compound & space group & case & functional & work function [eV] \\
\hline
AlCr$_2$S$_4$ & Fd$\bar{3}$m & (331) surface plane & ML-r2SCAN & 4.8 \\